Neural-network predictions for real and hypothetical materials.

Formula	Functional	Electron injection barrier [eV]
Pd (111) on Ta$_{3}$N$_{5}$ (011)	ML-r²SCAN+rVV10 with HSE06 band edges	0.52
Ba(110) on Al-ended LiAlO2(101) (γ-LiAlO2 structure)	ML-r²SCAN+rVV10 with HSE06 band edges	1.80
In (101) on La-terminated La$_{2}$SiO$_{5}$ (010)	ML-r²SCAN+rVV10 with HSE06 band edges	2.13
Sb(0001) on Sc2O3(110) (bixbyite structure)	ML-r²SCAN+rVV10 with HSE06 band edges	3.18
Cu (111) on LiF (001)	ML-r²SCAN+rVV10 with HSE06 band edges	6.43
Hf (0001) on AlN (11−20)	ML-r²SCAN+rVV10 with HSE06 band edges	2.35
TiN (001) on LaScO$_{3}$ (010)	ML-r²SCAN+rVV10 with HSE06 band edges	2.09
Nb (110) on Sn-terminated SrSnO$_{3}$ (010)	ML-r²SCAN+rVV10 with HSE06 band edges	0.13
TiN (001) on corundum-structured Al$_{2}$O$_{3}$ (0001)	ML-r²SCAN+rVV10 with HSE06 band edges	3.69
Ir(111) on NaF(001) (rock salt structure)	ML-r²SCAN+rVV10 with HSE06 band edges	5.04
W(110) on MgF2(100) (rutile structure)	ML-r²SCAN+rVV10 with HSE06 band edges	2.86
Cu(111) on CaO(001) (rock salt structure)	ML-r²SCAN+rVV10 with HSE06 band edges	2.85
Rh (111) on LaInO$_{3}$ (100)	ML-r²SCAN+rVV10 with HSE06 band edges	1.84
Cu$_{3}$Au (111) on BaO (110)	ML-r²SCAN+rVV10 with HSE06 band edges	1.08
AgMg (110) on KBr (110)	ML-r²SCAN+rVV10 with HSE06 band edges	1.82
Ce (001) on baddeleyite-structured HfO$_{2}$ (001)	ML-r²SCAN+rVV10 with HSE06 band edges	1.12